BiCo2Y2Sm3 in I-42m, No. 121 by ML-r2SCAN (remark: 4f moments left out) → magnetic moment per atom 0.001 μ_B/atom
Ca2Ga2Se2S3 in P-3m1 by ML-vdW-DF-cx → magnetic moment per atom 0.000 μ_B/atom
TlPdTeO6 in P312 by ML-r2SCAN → magnetic moment per atom 0.001 μ_B/atom
Pd5La2Th in I4/mmm, No. 139 by ML-r2SCAN → magnetic moment per atom 0.000 μ_B/atom
Y3Ge in P42/n, No. 86 by ML-r2SCAN+rVV10 → magnetic moment per atom 0.007 μ_B/atom
Sn3La6Ca2O15 in P21, No. 4 by ML-r2SCAN+rVV10 → magnetic moment per atom 0.000 μ_B/atom
Ti4Ni3P6W5O36 in P-1, No. 2 by ML-r2SCAN+U → magnetic moment per atom 0.003 μ_B/atom
Ba2FeSn3Pt2 in C2/m by ML-r2SCAN → magnetic moment per atom 0.000 μ_B/atom